Estimated by a model fitted to DFT

| Formula | Method | Remark | Work of separation W_sep [J m⁻²] |
|---|---|---|---|
| La(001) on OsO2(101) (rutile structure) | ML-r²SCAN+rVV10 | this method has passed no lab check, and failed one on pairs that react | 4 |
| YIr2(111)/TaBO4(110) stack | ML-r²SCAN+rVV10 | this method failed a lab check: work of separation | 2.7 |
| Cu2SnTe3(101)/ScCl3(0001) stack | ML-r²SCAN+rVV10 | this method failed a lab check: work of separation | 0.2 |
| P63/mmc Hf2S(0001) on Pnma Ca2Ge(001) | ML-r²SCAN+rVV10 | this method failed a lab check: work of separation | 1.9 |
| Fm-3m SrSe(100) on Fd-3m C(111) | ML-r²SCAN+rVV10 | - | 1 |
| Ru7B3(0001)/Li2CeP2(0001) stack | ML-r²SCAN+rVV10 | this method failed a lab check: work of separation | 2.5 |
| Pm-3m VTc(110) on I4/mcm Hf2Ge(211) | ML-r²SCAN+rVV10 | - | 4.3 |
| I4/mmm TiAl3(001) on I4/m Zr5Te4(100) | ML-r²SCAN+rVV10 | - | 1.3 |
| In(101)/TaO2(101) stack | ML-r²SCAN+rVV10 | - | 1.1 |
| Pt2B(10-10)/SiO2(101) [P41212] stack | ML-r²SCAN+rVV10 | this method failed a lab check: work of separation | 2.3 |
| YSe(100)/ZnIn2Se4(100) stack | ML-r²SCAN+rVV10 | this method failed a lab check: work of separation | 1 |
| Pbcn W2C(101) on Pm-3m YPd3(110) | ML-r²SCAN+rVV10 | - | 3.9 |
| Na(100)/NbRh3(100) stack | ML-r²SCAN+rVV10 | - | 1.6 |
| RuAl(100)/FeB(110) stack | ML-r²SCAN+rVV10 | - | 5.4 |
| CaAg(001)/Si3Ge(112) [diamond structure (110)] stack | ML-r²SCAN+rVV10 | this method failed a lab check: work of separation | 2.2 |
| Ta2C(01-11)/NbSe2(0001) stack | ML-r²SCAN+rVV10 | - | 2 |
| Cu2GeTe3(010)/DyCl3(021) stack | ML-r²SCAN+rVV10 | this method failed a lab check: work of separation | 0.1 |
| Si2N2O(110)/KO(111) stack | ML-r²SCAN+rVV10 | - | 1.1 |
| RuAl(110)/W5Si3(110) stack | ML-r²SCAN+rVV10 | - | 4.7 |
| Fm-3m Ca(110) on C2/m Ti8Se3(001) | ML-r²SCAN+rVV10 | - | 1.7 |
| W5Si3(101)/Ti5Te4(110) stack | ML-r²SCAN+rVV10 | - | 1.7 |
| Al(100)/Pa(101) stack | ML-r²SCAN+rVV10 | - | 2.8 |
| YPt3(110)/SrTiO3(100) stack | ML-r²SCAN+rVV10 | this method failed a lab check: work of separation | 1.9 |
| Pnma ZrGe(110) on P6222 TaGe2(10-10) | ML-r²SCAN+rVV10 | - | 2.5 |
| Ti(0001) on Pb-ended tetragonal perovskite-structured PbTiO3(100) | ML-r²SCAN+rVV10 | this method failed a lab check: a work of adhesion's change between two substrates | 2 |
| P4/nmm PaAs2(001) on F-43m InAs(100) | ML-r²SCAN+rVV10 | this method failed a lab check: work of separation | 0.6 |
| ThO2(111)/SrY2O4(001) stack | ML-r²SCAN+rVV10 | - | 1.1 |
| Pm-3n Cr3Si(100) on Pm-3m VRh3(111) | ML-r²SCAN+rVV10 | - | 5 |
| hexagonal CdSe(0001)B/SrMg2As2(0001) stack | ML-r²SCAN+rVV10 | - | 0.9 |
| TaRu(110)/ZnGa2Se4(100) stack | ML-r²SCAN+rVV10 | this method failed a lab check: work of separation | 2 |
| Co2MnSi(110)/Ga2AsP(112) [zincblende (110)] stack | ML-r²SCAN+rVV10 | this method failed a lab check: work of separation | 2.2 |
| Cu2GeTe3(010)/NiAs(10-10) stack | ML-r²SCAN+rVV10 | - | 0.6 |